Rough figures, taken from calculations and perturbed at random

At the approximate DFT-HSE06 level, F incorporated on the O sublattice paired with an O vacancy in o-HfO$_2$ (#29) shows a binding energy E$_b$ (energy cost of separating the pair) for $\mathrm{F_{O}}^{+}$ + $\mathrm{V_{O}}^{+}$ → ($\mathrm{F_{O}}$-$\mathrm{V_{O}}$)$^{2+}$ of -0.27 eV.